Surrogate-model predictions

ML-HSE06 run on monoclinic HfO2 (P21/c), Li on Hf's site next to interstitial vanadium (V, which isn't a vacancy) (remark: shallow levels aren't counted) finished: transition level above valence band (0/-1) = 3.53 eV
surrogate HSE06 run on hexagonal La2O3 (P-3m1), N on O's site next to interstitial Co (remark: shallow levels aren't counted) finished: ε(+6/+4) referenced to the valence band edge = 1.29 eV
ML-HSE06 run on α-Al2O3, As_Al substitutional defect and substitutional C on the Al site side by side (remark: shallow levels aren't counted) finished: energy of the +1/0 transition above the valence band top = 4.56 eV
ML-predicted HSE06 run on silicon, extra H atom between lattice sites as a nearest neighbour of an interstitial Cr atom (remark: shallow levels aren't counted) finished: ε(+1/0) − E_V = 0.24 eV